We used a machine-learned model to estimate what the named method would give for every value below; these are not calculations or measurements. Some random noise has been added.

Here the pairwise binding energy for an interstitial Cr atom and a single Sc atom replacing Si in adjacent positions in the silicon lattice (remark: all defects neutral) is given by surrogate HSE06 as 1.8 eV.
Result for substitutional O and substitutional Be side by side in Ge, surrogate HSE06 level, defect binding energy (pair and separate parts all uncharged, positive means bound): 1.19 eV.
Estimated work of separation for MoSi2(001) (molybdenum disilicide structure) covered first with an amount of F equivalent to 1/4 ML and then with Re(0001) (remark: this method has passed no lab check, and failed one on pairs that react) (surrogate r2SCAN+rVV10): 2.2 J/m².
The table lists the surrogate HSE06 binding energy (separated minus paired, all defects neutral) for B at a site normally held by Si directly beside Cu at an interstitial site in SiO2 (P3221) as 6.50 eV.
Based on surrogate HSE06, the pairing energy (isolated neutral defects minus neutral pair, positive if bound) for the Na_i defect paired with Cl on the O sublattice at nearest-neighbour distance in Sc2O3 (Ia-3) is estimated at -0.42 eV.
The surrogate HSE06 functional places the defect binding energy (pair and separate parts all uncharged, positive means bound) for the nearest-neighbour configuration of substitutional Br on the Ge site and Bi on the Ge sublattice in SiGe, ordered as zinc blende (the real alloy is random) at 1.1 eV.
Based on surrogate HSE06, the neutral binding energy (referenced to the two isolated neutral defects, positive if pairing is favoured) for the Au-on-Zn substitution and W substituting for Zn in adjacent positions in the ZnS (F-43m) lattice is estimated at 3.63 eV.
What does surrogate r2SCAN give for the segregation energy (final minus initial energy as the dopant leaves the semiconductor interior for the best interface site) of Mn at an interstitial site in the interfacial region of TiPt3/Si(111) (remark: an idealized interface)? -1.4 eV.
